Output of a DFT surrogate for possibly hypothetical materials:

formula & space group & case & functional & remark & result \\
\hline
β-AlIn0.25Ga0.75O3/β-Ga2O3 on β-AlInO3(010) & - & - & an ML model of a dielectric-dependent hybrid with spin–orbit coupling & this method failed a lab check & hole barrier from the first layer into the second -0.1 eV \\
HfO$_2$ & P2$_1$/c & niobium at the hafnium position & ML-r2SCAN & further charges may be stable & transition level above valence band (0/-1) 4.3 eV \\
La$_3$Bi$_5$O$_{12}$ & I$\bar{4}$3m & manganese at the oxygen position & ML-r2SCAN with HSE06 band edges & further charges may be stable & transition level above valence band (0/-1) 2.8 eV \\
LiAlO$_2$ & I$\bar{4}$2d & - & ML-r2SCAN, quasi-harmonic to first order & - & mean linear thermal expansion at 300 K by r2SCAN 9 10⁻⁶/K \\
Mg$_8$ZnCdS$_{10}$ & R$\bar{3}$m & - & ML-HSE06 & - & predicted band gap 2.9 eV \\
Mg$_3$Bi deposited on a-HfSiO$_4$ & - & - & ML-r2SCAN & a learned potential made the glass & unrelaxed work of separation 1.3 J/m² \\
LiSrScS$_3$ & C2/m & - & ML-HSE06 & - & predicted band gap 2.3 eV \\
Rb$_2$HfIBr$_5$ & I4mm & (100) surface & ML-r2SCAN+rVV10 & - & surface energy 0.2 J/m2 \\
MgAl$_2$O$_4$(001) with a La(001) overlayer & - & - & ML-r2SCAN+rVV10 with HSE06 band edges & - & electron barrier 1.8 eV \\
K$_3$Ag$_6$Sb$_2$AsSe$_{12}$ & I$\bar{4}$ & - & ML-GW (G₀W₀@HSE06) & - & predicted band gap 1.2 eV \\
In$_{0.1875}$Al$_{0.1875}$Ga$_{0.625}$P/Al$_{0.625}$Ga$_{0.375}$As$_{0.125}$P$_{0.875}$ heterostructure grown on GaAs(001) & - & - & ML-HSE06 with spin–orbit coupling & this method failed a lab check & hole barrier from the first layer into the second 0.1 eV \\
GaSn$_5$S$_8$ & C2/m & - & ML-r2SCAN & - & plasma frequency 2.0 eV \\
Cr$_2$GaFeSi$_2$ & P2$_1$2$_1$2$_1$ & (001) surface & ML-r2SCAN+rVV10 & - & work function 4.4 eV \\
MnC4N4H20Te2 & P-1, triclinic & - & ML-r2SCAN+rVV10 & - & energy of formation -0.2 eV/atom \\
CaAgScSe$_3$ & P2$_1$/m & calcium-on-silver antisite & ML-HSE06 & further charges may be stable & transition level above valence band (+1/0) 1.3 eV \\
Sr$_6$CaMn(BO$_3$)$_6$ & R$\bar{3}$ & - & ML-r2SCAN & without LO-TO splitting & top optical phonon 1337 cm-1 \\